| Compound | Theory | Interface energy [J/m²] |
|---|---|---|
| MoRh3 on InAlP2(001) | ML-r2SCAN meta-GGA | 0.08 |
| dirhodium phosphide deposited on β-Ga2O3(100) | ML-r2SCAN meta-GGA | 1.77 |
| IrSn on InGaAs2(001) | ML-r2SCAN meta-GGA | 0.79 |
| Ta3B4 on InP(110) | ML-r2SCAN meta-GGA | 1.62 |
| Hf5Ga3 deposited on gallium nitride (10-10) | ML-r2SCAN meta-GGA | 0.08 |
| erbium arsenide deposited on beryllium telluride (001) | ML-r2SCAN meta-GGA | 0.35 |
| AuIn2 deposited on AlGaN2(0001) | ML-r2SCAN meta-GGA | 1.52 |
| Ti2Pd on BP(001) | ML-r2SCAN meta-GGA | 0.58 |
| ZrZn deposited on germanium(111) | ML-r2SCAN meta-GGA | -0.14 |
| Pt2Sn3 deposited on cadmium selenide (0001) | ML-r2SCAN meta-GGA | 0.65 |
| AuCu deposited on 4H-SiC(0001) | ML-r2SCAN meta-GGA | 1.59 |
| Nb3Os on ZnS(110) | ML-r2SCAN meta-GGA | 0.78 |
| NbGe2 on Ga2AsP(001) | ML-r2SCAN meta-GGA | 1.14 |
| Y3Au2 on InGaP2(001) | ML-r2SCAN meta-GGA | -1.62 |
| TaPt3 deposited on H-terminated diamond(111) | ML-r2SCAN meta-GGA | 1.04 |
| ScRu deposited on AlGaSb2(001) | ML-r2SCAN meta-GGA | -0.33 |
| lanthanum monogermanide deposited on germanium(001) | ML-r2SCAN meta-GGA | 0.40 |
| ScIn3 deposited on O-terminated diamond(111) | ML-r2SCAN meta-GGA | -4.89 |
| Ti3Cu4 deposited on O-terminated diamond(001) | ML-r2SCAN meta-GGA | -5.48 |
| cadmium deposited on AlGaN2(000-1) | ML-r2SCAN meta-GGA | 1.67 |
| Ag3Sb deposited on β-Ga2O3(100) | ML-r2SCAN meta-GGA | 1.14 |
| hafnium diboride deposited on gallium arsenide (110) | ML-r2SCAN meta-GGA | 1.78 |
| Ti2AlN deposited on AlGaAs2(110) | ML-r2SCAN meta-GGA | -0.03 |
| Ti3Ga deposited on F-terminated diamond(001) | ML-r2SCAN meta-GGA | -2.11 |